compound; symmetry; system; functional; remark; result
tetragonal In2GeAs; I-42d, tetragonal; -; ML-HSE06; -; estimated energy band gap 0.00 eV
PbMgNiO4; Imma; -; ML-r2SCAN+U; -; effective mass of electrons 0.33 m₀
orthorhombic La2FeCoGe4; Amm2, orthorhombic; (120) facet; ML-PBEsol; -; vacuum work function 3.79 eV
largely disordered MoSr in contact with a-HfO2; -; -; ML-r2SCAN; "a learned potential made the glass; this method failed a lab check"; effective workfunction Φ_eff 3.30 eV